Neural-network predictions (not simulated directly).

- ZnO (11-20)/Nb3Sn (110): ML-r²SCAN+rVV10 (remark: this method failed a lab check) work of separation 3.44 J/m²
- melt-quenched amorphous Si–Sb–Se (27 at.% Si, 17 at.% Sb and 56 at.% Se): ML-r²SCAN+rVV10 (remark: a learned potential made the glass) formation energy -0.28 eV/atom
- Rb9 S11 Se3 Ta3 V2 (#160): ML-r²SCAN+rVV10 formation energy -1.37 eV/atom
- β-Al0.25In0.25Ga1.5O3/β-AlGaO3 on β-In0.5Ga1.5O3(−201): an ML model of a dielectric-dependent hybrid+SOC (remark: this method failed a lab check) electron barrier from the first layer into the second 0.60 eV
- Au3 La2 Pd1(110) slab (#8): ML-DFT (r2SCAN) surface energy 0.93 J/m2
- B2 Bi1 Ga1 O6 (#5): ML-DFT (r2SCAN) hole mass 2.92 m_e
- Co2 Ga7 Ni4 P1 (#160): ML-DFT (PBEsol) bulk modulus 154 GPa
- KNiFeF6 (Imma): ML-r²SCAN+U electron effective mass 13.2 m_e
- Cr1 Ga1 Te3 (#62): ML-r²SCAN+rVV10 hole mass 0.77 m_e
- Nb2 Zn1 (#194), Nb_i diffusion, path: the easiest: ML-r²SCAN on a learned potential's paths migration barrier 0.23 eV
- Ag24 P7 Ru1 Te32 (#8): ML-DFT (r2SCAN) shear modulus 11.1 GPa
- a-SiO2/a-HfO2 (oxide layer: 75% La + 25% Al): ML-DFT (r2SCAN) (remark: a learned potential made the glass; this method failed a lab check; the HfO2 is largely crystalline) threshold shift -0.507 V